amorphous germanium-silicon-sulfur (21 at.% Ge, 27 at.% Si and 52 at.% S); ML-r²SCAN+rVV10 (remark: a learned potential made the glass); Young's modulus E 23.4 GPa
amorphous Sb46Si9Se45; ML-r²SCAN+rVV10 (remark: a learned potential made the glass); Young's modulus E 20.6 GPa
amorphous N:H (95 at.% N and 5 at.% H, mass density 3.464 g cm⁻³); ML-r²SCAN+rVV10 (remark: a learned potential made the glass); Young's modulus E 489 GPa
amorphous Zr26.3Te7O66.7; ML-r²SCAN+rVV10 (remark: a learned potential made the glass); Young's modulus E 107 GPa
amorphous barium-silicon-selenium (27 at.% Ba, 21 at.% Si and 52 at.% Se); ML-r²SCAN+rVV10 (remark: a learned potential made the glass); Young's modulus E 24.7 GPa
amorphous indium-gallium (67 at.% In and 33 at.% Ga); ML-r²SCAN+rVV10 (remark: a learned potential made the glass); Young's modulus E 41.6 GPa
amorphous Si24As18In18Ge40; ML-r²SCAN+rVV10 (remark: a learned potential made the glass); Young's modulus E 68 GPa
amorphous antimony-sulfur (36 at.% Sb and 64 at.% S); ML-r²SCAN+rVV10 (remark: a learned potential made the glass); Young's modulus E 19.7 GPa
amorphous Zn79Zr15Ge6 oxide; ML-r²SCAN+rVV10 (remark: a learned potential made the glass); Young's modulus E 96 GPa
amorphous Fe70Cu14B16; ML-r²SCAN (remark: a learned potential made the glass; the modulus is about 15% above a fully relaxed glass's); Young's modulus E 152 GPa
amorphous Al40Na34Si26 oxide; ML-r²SCAN+rVV10 (remark: a learned potential made the glass); Young's modulus E 70 GPa
amorphous iron-cobalt-silicon-phosphorus (28 at.% Fe, 28 at.% Co, 18 at.% Si and 26 at.% P); ML-r²SCAN (remark: a learned potential made the glass; the modulus is about 15% above a fully relaxed glass's); Young's modulus E 177 GPa